Estimates for ideal, clean interfaces

At the ML-r²SCAN+rVV10 level, Pnma Cr3C2(001) on Imm2 Cu2GeTe3(010) shows a work of separation of 2.21 J/m².
According to ML-r²SCAN+rVV10, NiAl (110) bonded to ZrO2-ended cubic perovskite-type BaZrO₃ (001) (remark: this method failed a lab check: a work of adhesion's change between two substrates) has a work of separation of 1.26 J/m².